formula & space group & theory & remark & result \\
\hline
stack with a mixed oxide of gadolinium (50%) and tungsten (50%) between amorphous SiO$_{2}$ and amorphous HfO$_{2}$ & - & ML-DFT (r2SCAN) & a learned potential made the glass; this method failed a lab check; the HfO2 is largely crystalline & gate threshold voltage shift -0.251 V \\
Na3Mo8N12 & C2/m & ML-DFT (r2SCAN) & - & ħω_p 1.63 eV \\
triclinic BaCa$_{2}$Ge$_{3}$O$_{9}$ & P$\bar{1}$ & ML-DFT (r2SCAN) & - & effective mass of a hole (m*$_{h}$) 7.6 mₑ \\
erbium ferrite orthoferrite & - & ML-r2SCAN+U and HSE06 & - & static relative permittivity 23.8 \\